Compound	Symmetry	Theory	B [GPa]
Hf2ZrAlN	Cmcm	ML-r2SCAN meta-GGA	157